# Values estimated by a neural network for known or invented materials (not first-principles results)

Mg2CoAg2 in C2/m; ML-r2SCAN meta-GGA; plasma frequency: 4.73 eV